Machine-learning estimates, not calculations

- P63/mmc Mg(0001) on R-3 NaBiO3(0001): ML-predicted r²SCAN+rVV10 (remark: this method failed a lab check: work of separation) W_sep 6.2 J m⁻²
- tetragonal Ga2AsP(100) [zincblende (110)] deposited on cubic Y2O3(110): ML-predicted r²SCAN+rVV10 W_sep 1.6 J m⁻²
- cubic YSe(100) deposited on hexagonal Ru2B3(10-12): ML-predicted r²SCAN+rVV10 W_sep 2.5 J m⁻²
- P4/nmm LaSF(001) on I4/mmm Ca4As2O(001): ML-predicted r²SCAN+rVV10 W_sep 0.5 J m⁻²